Learned estimates of DFT results for known or invented materials (not first-principles results):

ML-r²SCAN run on amorphous Hf0.69Si0.24Y0.07O1.381N0.389 (remark: a learned potential made the glass) finished: static dielectric constant = 16.9
ML-r²SCAN run on amorphous As27Sn27Se46 (remark: a learned potential made the glass) finished: static dielectric constant = 23.5
ML-r²SCAN run on amorphous Ge25As18Se39Te18 (remark: a learned potential made the glass) finished: static dielectric constant = 13.1
ML-r²SCAN run on amorphous Ta68Ti18Zr14 oxide (remark: a learned potential made the glass) finished: static dielectric constant = 20.9
ML-r²SCAN run on amorphous Zn74Ti26 oxide (remark: a learned potential made the glass) finished: static dielectric constant = 17.2
ML-r²SCAN run on amorphous 59SrO-19.2Li2O-9Y2O3-12.8SiO2 (mol%) (remark: a learned potential made the glass) finished: static dielectric constant = 12.8
ML-r²SCAN run on amorphous Si14Se86 (remark: a learned potential made the glass) finished: static dielectric constant = 7.00
ML-r²SCAN run on amorphous Si36Ge7Sb57 (remark: a learned potential made the glass) finished: static dielectric constant = 22.8